# Surrogate-model predictions for real and hypothetical materials

SnBaS₂ (space group Pm, no. 6); ML-r²SCAN+rVV10; hole mass: 0.42 m_e